A neutral nitrogen vacancy (V_N) in ScTi₈N₁₁ [P1̄] (N-rich) was studied in ML-r2SCAN, where its defect formation energy equals 2.4 eV.
A neutral oxygen vacancy (V_O) in KBaCTaO₆ [R3m] (O-rich) was studied in ML-r2SCAN+rVV10, where its defect formation energy equals 4.8 eV.
A neutral nickel vacancy (V_Ni) in SeNi₂Te₂ [Pnma] (Ni-rich) was studied in ML-r2SCAN+rVV10, where its defect formation energy equals 0.6 eV.
Within ML-r2SCAN, a neutral oxygen vacancy (V_O) in RbAlTi₃O₈ [Cm] (O-rich) is found to have a defect formation energy of 5.4 eV.
A neutral fluorine vacancy (V_F) in ordered In₀.₅Ga₀.₅F₃ [P2₁2₁2₁] (F-rich) was studied in ML-r2SCAN, where its defect formation energy equals 5.1 eV.
Within ML-r2SCAN, a neutral nitrogen vacancy (V_N) in ZnIn₂Nd₄SnN₈ [P4̄] (N-rich) is found to have a defect formation energy of 0.8 eV.
A neutral nitrogen vacancy (Vac_N) in Na₂VPN₄ [I4̄] (N-rich) was studied in ML-r2SCAN, where its defect formation energy equals 2.9 eV.
Within ML-r2SCAN, a neutral oxygen vacancy (V_O) in Sr₄AlIrO₈ [P2₁/c] (O-rich) is found to have a defect formation energy of 3.4 eV.
Within ML-HSE06, a neutral Te vacancy in HfSnTe4 [Cmc21] (Te-rich) is found to have a defect formation energy of 1.4 eV.
Within ML-r2SCAN, a neutral palladium vacancy (V_Pd) in BaPdPt₂ [P6₃/mmc] (Pd-rich) is found to have a defect formation energy of 0.6 eV.
Within ML-r2SCAN+rVV10, a neutral tellurium vacancy (V_Te) in AuAlTeSe [I2₁2₁2₁] (Te-rich) is found to have a defect formation energy of 2.0 eV.
A neutral magnesium vacancy (V_Mg) in Mg₃₂C₁₅P [Im3̄m] (Mg-rich) was studied in ML-r2SCAN, where its defect formation energy equals 0.6 eV.